Values estimated by a neural network for materials that may not exist.

With ML-r²SCAN+rVV10, we obtain for amorphous Si-Y-Al-O-N (cation ratio Si:Y:Al = 70:24:6, N/(N+O) = 0.63) (remark: a learned potential made the glass) an elastic modulus of 159 GPa.
With ML-DFT (r2SCAN), we obtain for Ni–B glass (78 at.% Ni and 22 at.% B) (remark: a learned potential made the glass; the modulus is about 15% above a fully relaxed glass's) an elastic modulus of 134 GPa.
With ML-r²SCAN+rVV10, we obtain for amorphous Hf0.63Zr0.2Al0.17Ox (remark: a learned potential made the glass) an elastic modulus of 150 GPa.
Calculations on amorphous La80Ga15Ti5 oxide with ML-r²SCAN+rVV10 (remark: a learned potential made the glass) yield an elastic modulus of 81 GPa.
With ML-r²SCAN+rVV10, we obtain for amorphous Hf62Fe20La18 oxide (remark: a learned potential made the glass) an elastic modulus of 120 GPa.
Calculations on amorphous C:H (8 at.% H, mass density 1.951 g cm⁻³) with ML-r²SCAN+rVV10 (remark: a learned potential made the glass) yield an elastic modulus of 200 GPa.
Calculations on amorphous Al57Ni24Y14Si5 with ML-DFT (r2SCAN) (remark: a learned potential made the glass; the modulus is about 15% above a fully relaxed glass's) yield an elastic modulus of 109 GPa.
With ML-r²SCAN+rVV10, we obtain for amorphous Ge–Te–S (24 at.% Ge, 15 at.% Te and 61 at.% S) (remark: a learned potential made the glass) an elastic modulus of 14.3 GPa.
Calculations on Fe–Mg–B glass (74 at.% Fe, 11 at.% Mg and 15 at.% B) with ML-DFT (r2SCAN) (remark: a learned potential made the glass; the modulus is about 15% above a fully relaxed glass's) yield an elastic modulus of 136 GPa.
Calculations on amorphous Si52Ge48 oxynitride with 40% N with ML-r²SCAN+rVV10 (remark: a learned potential made the glass) yield an elastic modulus of 109 GPa.
Calculations on amorphous NbHfOx (Nb:Hf = 93:7) with ML-r²SCAN+rVV10 (remark: a learned potential made the glass) yield an elastic modulus of 68 GPa.
Calculations on amorphous Sn61Ga30In9 oxide with ML-r²SCAN+rVV10 (remark: a learned potential made the glass) yield an elastic modulus of 129 GPa.
With ML-r²SCAN+rVV10, we obtain for amorphous Zn0.46Si0.24W0.22Ge0.08Ox (remark: a learned potential made the glass) an elastic modulus of 60 GPa.
Calculations on amorphous Si-Ba-O-N (cation ratio Si:Ba = 76:24, N/(N+O) = 0.39) with ML-r²SCAN+rVV10 (remark: a learned potential made the glass) yield an elastic modulus of 87 GPa.
With ML-r²SCAN+rVV10, we obtain for amorphous Si0.49B0.44Ba0.07Ox (remark: a learned potential made the glass) an elastic modulus of 41.7 GPa.
With ML-r²SCAN+rVV10, we obtain for amorphous Se81Ba12Sn7 oxide (remark: a learned potential made the glass) an elastic modulus of 36.0 GPa.
Calculations on amorphous B0.67Na0.18Zr0.15Ox with ML-r²SCAN+rVV10 (remark: a learned potential made the glass) yield an elastic modulus of 48.6 GPa.
With ML-DFT (r2SCAN), we obtain for amorphous Fe41B42W17 (remark: a learned potential made the glass; the modulus is about 15% above a fully relaxed glass's) an elastic modulus of 238 GPa.
Calculations on amorphous Co83B8Mg5Ta4 with ML-DFT (r2SCAN) (remark: a learned potential made the glass; the modulus is about 15% above a fully relaxed glass's) yield an elastic modulus of 151 GPa.
Calculations on amorphous Sn–Se–S (30 at.% Sn, 59 at.% Se and 11 at.% S) with ML-r²SCAN+rVV10 (remark: a learned potential made the glass) yield an elastic modulus of 22.5 GPa.
With ML-r²SCAN+rVV10, we obtain for amorphous Hf-O-N (N/(N+O) = 0.93) (remark: a learned potential made the glass) an elastic modulus of 180 GPa.
Calculations on amorphous Y44Hf30Si26 oxynitride with 24% N with ML-r²SCAN+rVV10 (remark: a learned potential made the glass) yield an elastic modulus of 121 GPa.
Calculations on amorphous Ag–Sb–Te–S (4 at.% Ag, 24 at.% Sb, 22 at.% Te and 50 at.% S) with ML-r²SCAN+rVV10 (remark: a learned potential made the glass) yield an elastic modulus of 21.4 GPa.
Calculations on amorphous In53Ga28P19 oxide with ML-r²SCAN+rVV10 (remark: a learned potential made the glass) yield an elastic modulus of 93 GPa.
Calculations on amorphous Si34B12C23N31 at 2.449 g/cm³ with ML-r²SCAN+rVV10 (remark: a learned potential made the glass) yield an elastic modulus of 209 GPa.
With ML-r²SCAN+rVV10, we obtain for amorphous Al0.44In0.24La0.17Sn0.15Ox (remark: a learned potential made the glass) an elastic modulus of 115 GPa.
With ML-r²SCAN+rVV10, we obtain for amorphous Si-Mg-Zr-O-N (cation ratio Si:Mg:Zr = 62:24:14, N/(N+O) = 0.2) (remark: a learned potential made the glass) an elastic modulus of 112 GPa.
Calculations on amorphous Ta0.56Te0.31Zr0.13Ox with ML-r²SCAN+rVV10 (remark: a learned potential made the glass) yield an elastic modulus of 77 GPa.
Calculations on amorphous zinc indium gallium oxide (Zn0.47In0.35Ga0.18O1.265) with ML-r²SCAN+rVV10 (remark: a learned potential made the glass) yield an elastic modulus of 100 GPa.
With ML-r²SCAN+rVV10, we obtain for amorphous Zn0.59Ge0.23P0.13Al0.05Ox (remark: a learned potential made the glass) an elastic modulus of 80 GPa.
With ML-r²SCAN+rVV10, we obtain for Ga–Ti–Ge glass (57 at.% Ga, 14 at.% Ti and 29 at.% Ge) (remark: a learned potential made the glass) an elastic modulus of 80 GPa.
With ML-r²SCAN+rVV10, we obtain for amorphous C:H (45 at.% H, mass density 1.830 g cm⁻³) (remark: a learned potential made the glass) an elastic modulus of 121 GPa.